Estimated by a model fitted to DFT

According to ML-estimated HSE06, N on C's site next to interstitial Be in 4H-SiC has a binding energy (positive if they attract) (N_C(+1) + Be_i(0) + e⁻ → N_C–Be_i(0)) of 0.42 eV. At the estimated HSE06 level, K at an interstitial site directly beside Be at an interstitial site in zinc-blende GaP in F-43m shows a complex binding energy with E_F at mid-gap of 0.07 eV.